Task: estimate the ML-r²SCAN with HSE06 band edges result for a N atom occupying an O lattice site in Tm₃B₅O₁₂ in Pmna, orthorhombic (remark: further charges may be stable; 4f levels left out).
Answer: (0/−) acceptor level above the valence band 2.23 eV

Q: What does ML-r²SCAN with HSE06 band edges give for a vacancy on the P sublattice in MgCuP in Pnma, orthorhombic (remark: further charges may be stable)?
A: The (+/0) donor level above the valence band is 0.44 eV.

Q: What does ML-r²SCAN+rVV10 give for the (01-12) surface of Ga2SeS in R3m?
A: The E_vac − E_VBM is 5.81 eV.

Task: estimate the ML-DD-RSH-CAM result for a vacancy on the O sublattice in SiP₂O₇ in P2₁/c, monoclinic (remark: further charges may be stable).
Answer: (+/0) donor level above the valence band 4.42 eV

Task: estimate the ML-DFT-r2SCAN result for SrIrMnN in P4/nmm, tetragonal.
Answer: ħω_p 3.75 eV

Q: What does ML-DFT-r2SCAN give for Ta₃Ni in contact with amorphous HfO₂ (remark: a learned potential made the glass; this method failed a lab check)?
A: The effective work function is 3.78 eV.

Task: estimate the ML-DFT-r2SCAN result for Ca₂Ni₃RhSr₄ in P4̄m2, tetragonal.
Answer: ΔHf -0.02 eV/atom

Task: estimate the ML-r²SCAN with HSE06 band edges result for a film of ScPd on AlN(0001̄) (remark: this method failed a lab check).
Answer: Ec − EF at the interface 2.11 eV

Task: estimate the ML-r²SCAN+rVV10 result for amorphous Te49Al29Hf22 oxide (remark: a learned potential made the glass).
Answer: formation energy -2.23 eV/atom

Task: estimate the ML-DFT-r2SCAN result for KNaAg₁₀Br₁₂ in Cm, monoclinic.
Answer: effective mass of a hole (m*h) 1.49 mₑ

Task: estimate the ML-DFT-r2SCAN result for FeHSe₂ in Pca2₁, orthorhombic (at 300 K).
Answer: isotope-pure lattice thermal conductivity (LTC) 3.09 W m-1 K-1

Task: estimate the ML-r²SCAN+rVV10 result for a (100)-oriented surface of PbS₂ in Pa3̄, cubic.
Answer: E_vac − E_VBM 4.52 eV

Task: estimate the ML-DFT-r2SCAN result for the Co–Pd exchange defect in Co₈PdBa₈ in Fm3̄m, cubic (charge: 0).
Answer: E_f (close antisite pair) 0.62 eV

Q: What does ML-DFT-r2SCAN give for La₂Pt₁₂Ga₇ in P6̄, hexagonal?
A: The modulus of rigidity is 39.7 GPa.

Task: estimate the ML-HSE06+SOC result for Zn0.25Mg0.75S0.1875Se0.8125/InP0.8125Sb0.1875 on InP(110) (remark: this method failed a lab check).
Answer: conduction-band edge of InP₀.₈₁₂₅Sb₀.₁₈₇₅ above that of Zn₀.₂₅Mg₀.₇₅S₀.₁₈₇₅Se₀.₈₁₂₅ -0.59 eV

Q: What does ML-r²SCAN+rVV10 give for the (100) surface of Fr6PdPbF10 in Pmm2?
A: The surface formation energy is 0.29 J m⁻².